Estimates for ideal, clean interfaces

compound  method  remark  work of separation [J/m²]
Y2Ge2O7(100) with a LuVO4(100) overlayer  estimated r2SCAN+rVV10  -  1.2
MoSi2(110) with a TiTc(110) overlayer  estimated r2SCAN+rVV10  -  4.9
Pt2Ge3(100) with a PmPo(100) overlayer  estimated r2SCAN+rVV10  -  1.8
I-4 Ti3Ge(101) on Pnnm FeAs2(010)  estimated r2SCAN+rVV10  this method failed a lab check: work of separation  3
PbTe(100) with a BaTiF6(10-10) overlayer  estimated r2SCAN+rVV10  -  0.2
Ru2Si(100) with an Os(0001) overlayer  estimated r2SCAN+rVV10  -  5.3
RbNdSe2(0001) with a Ca(111) overlayer  estimated r2SCAN+rVV10  this method failed a lab check: work of separation  0.2
FeCo(110) with a MgPd(100) overlayer  estimated r2SCAN+rVV10  -  3.1
Au(110) with a Ti3O(10-11) overlayer  estimated r2SCAN+rVV10  -  4.3
PbSe(100) with a Zr3Al3C5(0001) overlayer  estimated r2SCAN+rVV10  this method failed a lab check: work of separation  1.5
CuMnAs(001) with an Y4C5(010) overlayer  estimated r2SCAN+rVV10  -  2.6
R32 Ni3Se2(10-11) on P6/mmm BaAg5(0001)  estimated r2SCAN+rVV10  -  1.4
NiSi2(110) with a NbB2(10-11) overlayer  estimated r2SCAN+rVV10  -  2.5
BaSe(100) with a Sc2Si2O7(010) overlayer  estimated r2SCAN+rVV10  -  0.8
Pm-3m ScPd3(110) on P4mm PbTiO3(100)  estimated r2SCAN+rVV10  this method failed a lab check: work of separation  2.1
PrMg2(110) with a Ba2Nb5O9(001) overlayer  estimated r2SCAN+rVV10  -  2